Machine-learning estimates, not calculations

Crystal	Functional	Work of separation (WoS) [J m-2]
Ca4P2O(001) (I4/mmm)/NaF(100) (Fm-3m)	ML-estimated r2SCAN+rVV10	0.63
SiGe(110) (F-43m)/CaCd2Sb2(0001) (P-3m1)	ML-estimated r2SCAN+rVV10	1.06